| crystal | symmetry | functional | shear modulus [GPa] |
|---|---|---|---|
| ZrCuPS | Pnma, orthorhombic | ML-r²SCAN | 60 |